Surrogate-model predictions

surrogate r2SCAN+rVV10 run on TiN (001)/IrO₂ (100) interface (remark: this method has passed no lab check, and failed one on pairs that react) finished: work of separation = 2.75 J m-2
surrogate r2SCAN+rVV10 run on Pm-3m CoGa(110) on P63/mmc Ti(10-10) finished: work of separation = 4.33 J m-2